Learned estimates of DFT results (not simulated directly).

ML-r2SCAN with HSE06 band edges run on Al11KO17 (space group P63/mmc, no. 194), Ca substitutional on K (remark: further charges may be stable) finished: (1+/0) level relative to the valence band maximum = 5.93 eV